AlSb/MgS0.25Se0.4375Te0.3125 on ZnTe(001)
functional: ML-HSE06 + spin-orbit coupling
remark: this method failed a lab check
electron barrier from AlSb into MgS₀.₂₅Se₀.₄₃₇₅Te₀.₃₁₂₅: -0.25 eV

tetragonal RbAlAgS₄ in I4̄, interstitial H atom (Hᵢ), at the allowed chemical potentials that minimize its formation energy
functional: ML-r²SCAN with HSE06 band edges
remark: further charges may be stable
E_form (EF at midgap): 0.91 eV

tetragonal Zn₂V₁₅Hf in I4/mmm
functional: ML-r2SCAN
plasma frequency: 2.55 eV

bilayer TaO2
functional: ML-r²SCAN+rVV10
remark: this method failed a lab check
ideal work of separation: 0.426 J/m²

trigonal Ni₂MgThAcO₉ in P312
functional: ML-r2SCAN
valence-band hole effective mass: 3.3 m₀

tetragonal CoHf₇C₆N₂ in P4mm
functional: ML-r2SCAN
bulk modulus B: 247 GPa

trigonal Ga₆Pt₂Pd in P3̄m1
functional: ML-r2SCAN
plasma frequency: 7.49 eV

Au in Fm-3m, dilute Zr solute
functional: ML-r2SCAN
solution energy referenced to the solute's elemental chemical potential: -1.84 eV

CrGePO in P4/nmm, (100) surface
functional: ML-r2SCAN
specific surface energy: 0.50 J/m²

Al0.8125Ga0.1875P0.8125Sb0.1875/GaAs0.5Sb0.5 on GaAs(001)
functional: ML-HSE06 + spin-orbit coupling
remark: this method failed a lab check
electron barrier from Al₀.₈₁₂₅Ga₀.₁₈₇₅P₀.₈₁₂₅Sb₀.₁₈₇₅ into GaAs₀.₅Sb₀.₅: 0.32 eV

tetragonal In₂ZnSiP₄ in I4̄
functional: ML-r2SCAN
ε∞ (r2SCAN): 9.6

orthorhombic Hg₈Tl₃Rb₈CsCl₂₈ in Pbcn
functional: ML-r²SCAN+rVV10
valence-band hole effective mass: 2.67 m₀

amorphous Hf45Y30Si25 oxynitride with 52% N
functional: ML-r2SCAN
remark: a learned potential made the glass
ε(0): 19.2

triclinic HfCa₂Li₆O₇ in P1̄
functional: ML-HSE06
static relative permittivity: 13.4

CuAl2 on GaSb(110)
functional: ML-r²SCAN with HSE06 band edges
remark: this method failed a lab check
n-SBH: 0.35 eV

Ca2Ga2Ge in Immm
functional: ML-r2SCAN
shear modulus: 34.7 GPa

cubic Co₂V₃Si in Fd3̄m, (331) surface
functional: ML-RPBE
Ead of O using RPBE: -2.18 eV

tetragonal MnNa₂GeS₄ in I4̄
functional: ML-HSE06 with spin-orbit coupling where it matters, averaged at 300 K, over all directions
HSE06 mean hole effective mass mh*: 4.2 m₀

non-crystalline arsenic-tellurium-selenium (19 at.% As, 66 at.% Te and 15 at.% Se)
functional: ML-r²SCAN+D3
remark: a learned potential made the glass
ΔEf: 0.10 eV/atom

monoclinic Tb₃BiO₆ in P2₁/c, O-site Cl (Cl_O)
functional: ML-DD-RSH-CAM
remark: further charges may be stable; 4f levels left out
(0/+) thermodynamic transition level above the valence band edge: 3.63 eV

monoclinic ZnSrIr₂MgTi in Cm
functional: ML-r2SCAN
formation energy: -0.52 eV/atom

ScSe (100)/InGaP₂ (112) [zincblende (110)] stack
functional: ML-r²SCAN+rVV10 with HSE06 band edges
remark: this method failed a lab check
n-SBH: 0.88 eV

Ti5Ge3 on Ge(110)
functional: ML-r2SCAN
interfacial energy: 0.85 J/m²

MnCuC in P-1
functional: ML-r2SCAN
estimated energy gap: 0.00 eV

non-crystalline Zn₂₉.₈Ga₇.₉W₃.₅In₂.₆O₅₆.₁
functional: ML-r²SCAN+rVV10
remark: a learned potential made the glass
density (d): 5.85 g/cm^3

tetragonal Sn in I4₁/amd, dilute Ag dopant
functional: ML-r2SCAN
solution energy referenced to the solute's elemental chemical potential: 0.42 eV

tetragonal C₁₂H₃₆Br₂MoP₄ in I4̄2m
functional: ML-r²SCAN+rVV10
effective mass of electrons: 8.0 m₀

Y2Be6Cd3NiTe13 in Pnma
functional: ML-r²SCAN and r²SCAN+rVV10
static relative permittivity: 12.6

triclinic C₂₆I₂₆Br₂Mo₄O₂ in P1̄
functional: ML-r²SCAN+rVV10
formation energy: 0.05 eV/atom

N in Ni at 800 K
functional: ML-r2SCAN
ΔG_seg at grain boundaries: -0.81 eV

triclinic InSc₂O₄ in P1
functional: ML-r²SCANh
remark: without LO-TO splitting
highest optical phonon frequency at Γ: 649 cm⁻¹

tetragonal Ga₃Ag₃SiTe₈ in P4̄
functional: ML-r²SCAN and r²SCAN+rVV10
static relative permittivity: 11.8